Rough figures, taken from calculations and perturbed at random.

Approximate DFT (r2SCAN) | Oᵢ diffusion in AlN (neutral) | migration barrier (in all three dimensions) | 2.18 eV
[approximate DFT (r2SCAN)] The migration barrier (in all three dimensions) for vacancy-mediated Zr diffusion on the Al sublattice in Al is about 1.35 eV.
Q: What is the approximate DFT (r2SCAN) migration barrier (in all three dimensions) for W migration by the vacancy mechanism in Pt (Fm-3m, fcc, on Pt's site, paired with a vacancy of Pt)? A: about 3.04 eV.
If approximate hybrid DFT (HSE06) is used for Beᵢ diffusion in garnet Y₃Al₅O₁₂ (+2 charge state), the resulting migration barrier (in all three dimensions) is 0.8 eV.
In the approximate DFT (r2SCAN) description of Fᵢ diffusion in zinc-blende BN (+1 charge state) (remark: r2SCAN's barrier changed by +0.38 eV from the smaller supercell to the larger, so it may not be converged in the cell's size), the migration barrier (in all three dimensions) is about 2.10 eV.
Property: migration barrier (along [0 0 1]); system: Ruᵢ diffusion in orthorhombic Si₂N₂O (+1 charge state, unpaired electrons: 3); approximate DFT (r2SCAN) value: about 0.42 eV.
The approximate DFT (r2SCAN) prediction for the migration barrier (in all three dimensions) of Ruᵢ diffusion in ZnTe (neutral, unpaired electrons: 2) (remark: The search reached its limit of time before it had tried every likely hop, so a lower path is likelier than usual) is 1.41 eV.
In approximate hybrid DFT (HSE06), the migration barrier (in all three dimensions) associated with Gaᵢ diffusion in bixbyite Sc₂O₃ (+1 charge state) is 1.2 eV.
If approximate hybrid DFT (HSE06) is used for Si migration by the vacancy mechanism in In2O3 (Ia-3, bixbyite, on In's site, paired with a vacancy of In, charge -2), the resulting migration barrier (in all three dimensions) is 1.82 eV.
[approximate DFT (r2SCAN)] The migration barrier (in all three dimensions) for vacancy-mediated Cu diffusion on the Ru sublattice in Ru is 1.98 eV.
In approximate hybrid DFT (HSE06), the migration barrier (in all three dimensions) associated with vacancy-mediated Cl diffusion on the O sublattice in rutile SnO₂ (+3 charge state) is about 1.8 eV.
The approximate DFT (r2SCAN) prediction for the migration barrier (in all three dimensions) of Mo migration by the vacancy mechanism in Cu (Fm-3m, fcc, on Cu's site, paired with a vacancy of Cu) is 0.66 eV.
[approximate DFT (r2SCAN)] The migration barrier (in all three dimensions) for Cl migration by the vacancy mechanism in Y3Al5O12 (Ia-3d, garnet, on O's site, paired with a vacancy of O, charge +1) (remark: At the highest saddle the closed shell isn't the lowest electronic state) is about 4.28 eV.
The short answer is that the approximate hybrid DFT (HSE06) migration barrier (in all three dimensions) for Zr migration by the interstitial mechanism in GaP (F-43m, zinc-blende, charge 0, unpaired electrons: 2) is 0.88 eV.
Using approximate hybrid DFT (HSE06), we find that the migration barrier (in all three dimensions) for vacancy-mediated Se diffusion on the Ge sublattice in Ge (-2 charge state) is about 1.8 eV.
We consider Niᵢ diffusion in InP (neutral), for which the approximate hybrid DFT (HSE06) migration barrier (in all three dimensions) is about 0.26 eV.
Here the migration barrier (within the (0 0 1) plane) for Cᵢ diffusion in hexagonal La₂O₃ (-2 charge state) is given by approximate DFT (r2SCAN) as about 1.7 eV.
This section concerns vacancy-mediated N diffusion on the O sublattice in monoclinic ZrO₂ (-1 charge state), whose migration barrier (along [0 1 0]) in approximate DFT (r2SCAN) is 2.8 eV.
